These calculated values have been blurred a little, so none is exact.

Modelling the interface of potassium niobate with PbZr₀.₇₅Ti₀.₂₅O₃, coherently strained to (001)-oriented YLuO₃ (remark: this method failed a lab check: barrier for electrons) with approximate dielectric-dependent hybrid + SOC, one finds that the electron barrier from KNbO₃ into PbZr₀.₇₅Ti₀.₂₅O₃ is about 1.04 eV.
Estimated solute–vacancy pair binding energy (negative = repulsive) for vacancy-mediated vanadium diffusion on the Pt sublattice in Pt (Fm3̄m, fcc) (remark: In r2SCAN the guest polarises the host, so that the supercell has 14 Bohr magnetons at the lowest form, and 4 at the saddle) (approximate DFT (r2SCAN)): about 0.0 eV.
Using approximate hybrid DFT (HSE06), we find that the pair binding energy for Fermi energy at the valence band edge (energy released on pairing) for a N-for-S substitution neighboring a N-for-S substitution in 2H-WS₂ is 0.48 eV.
Method: approximate r2SCAN+rVV10 with HSE06 band edges; property: hole barrier from AlGaN₂ into BN; structure: a film of orthorhombic AlGaN₂(010) [wurtzite (10-10)] on hexagonal boron nitride (0001); value: 0.42 eV.
If you need the shift in the Schottky barrier for electrons for sample 3 of the junction between amorphous Ti₀.₅₀(Si,Ge)0.50 and the underlying Si₀.₅Ge₀.₅ with one Se atom in an interstice of the film (site 1, coordination shell of 1 Ti, 4 Ge and 4 Si), approximate HSE06 + SOC gives about 0.0 eV.
The approximate hybrid DFT (HSE06) number for the segregation energy from bulk Si of H as an interstitial at the interface of Si0.5Ge0.5 on Si(110) (1.19×10¹⁴ per cm²) (remark: the alloy is an ordered stand-in) is about -0.02 eV.
The short answer is that the approximate hybrid DFT (HSE06) pair binding energy for Ge_Si²⁻ + O_N⁻ -> (Ge_Si–O_N)³⁻ (energy released on pairing) for Ge on Si's site next to O on N's site in beta-Si3N4 (P63/m) (remark: the host may rearrange around Ge_Si–O_N(-3); some electrons of Ge_Si–O_N(-3) may be the host's own; the host may rearrange around O_N(-1)) is 0.56 eV.
Next is a Se-for-P substitution neighboring a Sn-for-In substitution in cubic InP (F4̄3m), where approximate hybrid DFT (HSE06) puts the pair binding energy for Fermi energy at mid-gap (energy released on pairing) at -0.50 eV.
Going by approximate r2SCAN+rVV10 with HSE06 band edges, the electron barrier from Mo₀.₅W₀.₅Te₂ into MoSeTe for MoSeTe on Mo0.5W0.5Te2 should be about -0.03 eV.
Checked the approximate DFT (r2SCAN) migration barrier for 3D diffusion for migration of the Br interstitial in CaF₂ (Fm3̄m, fluorite-type, 1+ charge state) and got 1.23 eV.
In this work, the shift in the Schottky barrier for electrons for a-Zr₀.₅₀Si₀.₅₀/Si contact sample #1 with Si-site Ga in the film (site #1, neighbors 2 × Zr, 3 × Si) at the approximate r2SCAN (VASP, relaxed) level is about -0.05 eV.
Next is diffusion of the Re_Pt-V_Pt complex in Pt (Fm3̄m, fcc), where approximate DFT (r2SCAN) puts the activation energy for diffusion at about 3.98 eV.
Approximate r2SCAN with HSE06 band edges predicts the Schottky barrier to the conduction band for Ru2P on 3C-SiC(001) (remark: this method failed its lab check) to be 0.6 eV.
Turning to As for Si in the film (site 9, with 6 Ti and 3 Si as neighbours) at a contact of amorphous Ti0.50Si0.50 on Si, sample 1, the approximate HSE06 + SOC shift in the Schottky barrier for electrons amounts to 0.06 eV.
For a film of tetragonal K₂HgO₂(001) on orthorhombic SrCaSi(001), the electron barrier from SrCaSi into K₂HgO₂ expected from approximate r2SCAN+rVV10 with HSE06 band edges is about -0.4 eV.
For the segregation energy per point defect of a Σ11(113) iridium boundary with its compressed lattice site occupied by Si solute, approximate DFT (r2SCAN) yields -0.47 eV.
